ML estimates for materials that may not exist (not simulated directly).

| crystal | symmetry | case | method | surface energy [J/m2] |
|---|---|---|---|---|
| hexagonal strontium aluminum rhodium oxide (Sr$_{2}$AlRhO$_{6}$) | P6$_{3}$mc | (21$\bar{3}$0) surface | ML-r2SCAN | 1.2 |
| hexagonal V$_{2}$Pd$_{8}$Au intermetallic | P$\bar{6}$m2 | (0001) surface | ML-r2SCAN | 1.3 |
| rhombohedral beryllium antimonide (BeSb$_{2}$) | R$\bar{3}$m | (10$\bar{1}$4) surface | ML-r2SCAN | 0.4 |
| CuGaSnSe4 | I-4 | (101) surface | ML-r2SCAN | 0.4 |
| monoclinic hafnium tantalum nitride (HfTa$_{5}$N$_{3}$) | Cm | (11$\bar{3}$) surface | ML-r2SCAN | 2.7 |
| tetragonal Sc$_{2}$RhCd$_{2}$ intermetallic | I4/mmm | (116) surface | ML-r2SCAN | 1.3 |
| orthorhombic VCo$_{4}$Ge$_{5}$B$_{4}$ | Immm | (001) surface | ML-r2SCAN | 1.1 |
| Sc2NiPdC | P4/mmm | (203) surface | ML-r2SCAN | 1.8 |